Estimates, from a fitted model

Al₂Dy₃Ir₆ is characterized by a room-temperature ML-estimated volume per atom of 18.26 Å³.